A fitted model's guesses for real and hypothetical materials (not first-principles results)

an indium arsenide/Al$_{0.0625}$Ga$_{0.9375}$As$_{0.5625}$Sb$_{0.4375}$ heterostructure on InP(001) was studied in ML-HSE06+SOC (remark: this method failed a lab check), where its conduction-band offset (Al$_{0.0625}$Ga$_{0.9375}$As$_{0.5625}$Sb$_{0.4375}$ minus InAs) equals 0.64 eV.
Within ML-HSE06+SOC, a gallium arsenide/In$_{0.5}$Al$_{0.5}$As$_{0.3125}$P$_{0.6875}$ heterostructure on Ge(110) (remark: this method failed a lab check) is found to have a conduction-band offset (In$_{0.5}$Al$_{0.5}$As$_{0.3125}$P$_{0.6875}$ minus GaAs) of 0.09 eV.
a GaAs$_{0.875}$P$_{0.125}$/aluminum phosphide heterostructure on GaAs(001) was studied in ML-HSE06+SOC (remark: this method failed a lab check), where its conduction-band offset (AlP minus GaAs$_{0.875}$P$_{0.125}$) equals -0.41 eV.
an aluminum phosphide/In$_{0.1875}$Ga$_{0.8125}$As heterostructure on Al$_{0.75}$Ga$_{0.25}$As(001) was studied in ML-HSE06+SOC (remark: this method failed a lab check), where its conduction-band offset (In$_{0.1875}$Ga$_{0.8125}$As minus AlP) equals 0.13 eV.
Within ML-HSE06+SOC, an InAs$_{0.75}$Sb$_{0.25}$/In$_{0.625}$Ga$_{0.375}$As heterostructure on In$_{0.6875}$Ga$_{0.3125}$As(001) (remark: this method failed a lab check) is found to have a conduction-band offset (In$_{0.625}$Ga$_{0.375}$As minus InAs$_{0.75}$Sb$_{0.25}$) of 0.00 eV.
Within ML-HSE06+SOC, In0.375Al0.625P/Zn0.5Mg0.5S0.1875Se0.8125 on GaAs(001) (remark: this method failed a lab check) is found to have a conduction-band offset (Zn$_{0.5}$Mg$_{0.5}$S$_{0.1875}$Se$_{0.8125}$ minus In$_{0.375}$Al$_{0.625}$P) of 0.13 eV.
Within ML-HSE06+SOC, AlSb/In0.125Al0.1875Ga0.6875Sb on InAs0.5P0.5(001) (remark: this method failed a lab check) is found to have a conduction-band offset (In$_{0.125}$Al$_{0.1875}$Ga$_{0.6875}$Sb minus AlSb) of -0.08 eV.
Within ML-HSE06+SOC, AlAs0.75Sb0.25/In0.125Al0.875P on GaAs0.5P0.5(001) (remark: this method failed a lab check) is found to have a conduction-band offset (In$_{0.125}$Al$_{0.875}$P minus AlAs$_{0.75}$Sb$_{0.25}$) of -0.04 eV.
Si0.46875Ge0.53125/Ge on Si0.75Ge0.25(001) was studied in ML-HSE06+SOC (remark: this method failed a lab check), where its conduction-band offset (Ge minus Si$_{0.46875}$Ge$_{0.53125}$) equals 0.20 eV.
Within ML-HSE06+SOC, a Si$_{0.53125}$Ge$_{0.46875}$/Si$_{0.09375}$Ge$_{0.875}$Sn$_{0.03125}$ heterostructure on InP(110) (remark: this method failed a lab check) is found to have a conduction-band offset (Si$_{0.09375}$Ge$_{0.875}$Sn$_{0.03125}$ minus Si$_{0.53125}$Ge$_{0.46875}$) of 0.00 eV.
a GaAs$_{0.8125}$P$_{0.1875}$/Al$_{0.5625}$Ga$_{0.4375}$As heterostructure on GaP$_{0.875}$Sb$_{0.125}$(001) was studied in ML-HSE06+SOC (remark: this method failed a lab check), where its conduction-band offset (Al$_{0.5625}$Ga$_{0.4375}$As minus GaAs$_{0.8125}$P$_{0.1875}$) equals -0.14 eV.
Within ML-HSE06+SOC, an In$_{0.375}$Al$_{0.125}$Ga$_{0.5}$As$_{0.9375}$P$_{0.0625}$/GaAs$_{0.3125}$Sb$_{0.6875}$ heterostructure on InP(001) (remark: this method failed a lab check) is found to have a conduction-band offset (GaAs$_{0.3125}$Sb$_{0.6875}$ minus In$_{0.375}$Al$_{0.125}$Ga$_{0.5}$As$_{0.9375}$P$_{0.0625}$) of 0.38 eV.